Surrogate-model predictions

Fd-3m LaMg2(100) on Pm-3m NbO(100); ML-predicted r²SCAN+rVV10; W$_{sep}$ 2.4 J m-2
AgMg(110) deposited on Ta-ended TaN(0001) (ε-TaN structure); ML-predicted r²SCAN+rVV10 (remark: this method has passed no lab check, and failed one on pairs that react); W$_{sep}$ 3.6 J m-2
Fm-3m ScSe(100) on a Fd-3m LuIr$_{2}$(111) substrate; ML-predicted r²SCAN+rVV10; W$_{sep}$ 2.7 J m-2
P6$_{3}$/mmc Hf(10-11) on a Cmcm Hf$_{3}$AlN(001) substrate; ML-predicted r²SCAN+rVV10; W$_{sep}$ 4.4 J m-2
P4/nmm CuMnAs(100) on a Pnma SrIn$_{2}$O$_{4}$(101) substrate; ML-predicted r²SCAN+rVV10 (remark: this method failed a lab check: work of separation); W$_{sep}$ 1.4 J m-2
Fm-3m YB12(100) on Pnma Ca2Sn(001); ML-predicted r²SCAN+rVV10 (remark: this method failed a lab check: work of separation); W$_{sep}$ 1.9 J m-2
Pm-3m LuPd(111) on a P6$_{3}$/mmc Hf(0001) substrate; ML-predicted r²SCAN+rVV10; W$_{sep}$ 3.3 J m-2
Cmcm TaB(010) on a Fm-3m Co$_{2}$MnGa(110) substrate; ML-predicted r²SCAN+rVV10; W$_{sep}$ 5 J m-2